Surrogate-model predictions

- I4/mmm SrGa4(101) on P6/mmm LaGa2(10-11): ML-predicted r2SCAN+rVV10 work of interfacial separation 2.14 J/m^2